Predictions of a model fitted to DFT (not simulated directly)

crystal	symmetry	system	functional	result
Sc5Co4Ir	P4/mmm	(113) surface	ML-RPBE	adsorption energy of H by RPBE -0.9 eV
In2SiS5	P63/mmc, no. 194	(0001) surface	ML-r²SCAN	adsorption energy of OOH by r2SCAN 4.6 eV
Mg3Al21Cu9W7	Pm	(010) surface	ML-r²SCAN	adsorption energy of N by r2SCAN -1.2 eV
Ti4Ir4La	P42/n, no. 86	(100) surface	an ML model of the study of adsorption in HSE06+D4 (starting from r2SCAN's structures)	adsorption energy of H by HSE06+D4 -0.8 eV